Surrogate-model predictions for possibly hypothetical materials (not calculations).

crystal & functional & remark & work of separation [J/m^2] \\
\hline
Fe(110)/Co-terminated CoSi(111) interface & ML-r²SCAN+rVV10 & this method failed a lab check & 4.1 \\
Al(001)/Pt₂Si(100) interface & ML-r²SCAN+rVV10 & this method failed a lab check & 3.2 \\
Mo(110)/HfSiO₄(100) interface & ML-r²SCAN+rVV10 & this method failed a lab check & 1.4 \\
Ba(110)/Si-terminated La₂SiO₅(010) interface & ML-r²SCAN+rVV10 & this method failed a lab check & 0.9 \\
Cd(0001)/SrO(110) interface & ML-r²SCAN+rVV10 & this method failed a lab check & 1.2 \\
CuAu(101)/PbF₂(110) interface & ML-r²SCAN+rVV10 & this method failed a lab check & 0.5 \\
Ta(110)/WSi₂(110) interface & ML-r²SCAN+rVV10 & this method failed a lab check & 5.0 \\
NiAl(110)/Ti-terminated Ti₂GaC(0001) interface & ML-r²SCAN+rVV10 & this method failed a lab check & 4.2 \\
CuPd(110) on TaN-ended TaN(0001) (ε-TaN structure) & ML-r²SCAN+rVV10 & this method failed a lab check & 2.4 \\
Ru(0001)/Ti-terminated Ti₅Si₃(10−11) interface & ML-r²SCAN+rVV10 & this method failed a lab check & 4.7 \\
Ir(111)/LiNbO₃(11−20) interface & ML-r²SCAN+rVV10 & this method failed a lab check & 1.4 \\
Ru(0001)/CaO(110) interface & ML-r²SCAN+rVV10 & this method failed a lab check & 1.7 \\
Ag(111)/CaMoO₄(112) interface & ML-r²SCAN+rVV10 & this method failed a lab check & 0.5 \\
Ni(001)/TiAl-terminated Ti₃AlN(001) interface & ML-r²SCAN+rVV10 & this method failed a lab check & 4.4 \\
TiAl(101) on OsB2(210) (ruthenium diboride structure) & ML-r²SCAN+rVV10 & this method failed a lab check & 4.0 \\
Ru(0001)/TiC(110) interface & ML-r²SCAN+rVV10 & this method failed a lab check & 5.4 \\
Cr(110)/Ti-terminated Ti₂SnC(0001) interface & ML-r²SCAN+rVV10 & this method failed a lab check & 4.4 \\
Cu₃Au(111)/BeAl₂O₄(101) interface & ML-r²SCAN+rVV10 & this method failed a lab check & 1.1 \\
Cu(111) on ScPO4(100) (zircon structure) & ML-r²SCAN+rVV10 & this method failed a lab check & 0.6 \\
Rh(001)/LaAlO₃(11−20) interface & ML-r²SCAN+rVV10 & this method failed a lab check & 1.7 \\
In(101)/Mg-terminated KMgF₃(001) interface & ML-r²SCAN+rVV10 & this method failed a lab check & 0.3 \\
Co(0001) on B-ended VB2(0001) (aluminium diboride structure) & ML-r²SCAN+rVV10 & this method failed a lab check & 4.5 \\
Nb(110)/B-terminated ScB₂(0001) interface & ML-r²SCAN+rVV10 & this method failed a lab check & 6.6 \\
Pt(001)/RuSi(110) interface & ML-r²SCAN+rVV10 & this method failed a lab check & 4.5 \\
Co(0001)/W₂C(111) interface & ML-r²SCAN+rVV10 & this method failed a lab check & 3.8 \\
Ru(0001)/B-terminated VB₂(0001) interface & ML-r²SCAN+rVV10 & this method failed a lab check & 5.0 \\
Pt₃Sn(111)/Ta₃N₅(011) interface & ML-r²SCAN+rVV10 & this method failed a lab check & 1.5 \\
V(110) on CaWO4(001) (scheelite structure) & ML-r²SCAN+rVV10 & this method failed a lab check & 2.3 \\
Rh(001)/TaB(111) interface & ML-r²SCAN+rVV10 & this method failed a lab check & 5.5 \\
Pt(111)/rutile-structured GeO₂(110) interface & ML-r²SCAN+rVV10 & this method failed a lab check & 1.0 \\
Al₃Sc(111)/Mg-terminated MgB₂(0001) interface & ML-r²SCAN+rVV10 & this method failed a lab check & 2.1 \\
Bi(0001)/SnO₂(110) interface & ML-r²SCAN+rVV10 & this method failed a lab check & 0.7 \\